entry: Nd4H2SO9 | ML-estimated band gap | 4.6 eV
The ML-estimated elastic constant C11 of K4SnW2O10 is 98 GPa.
NaZn0.01Cl0.99 has an ML-estimated dielectric constant of approximately 5.4.
As a reference point, Bi2Te2S0.06Se0.94 has an ML-estimated band gap of 0.23 eV.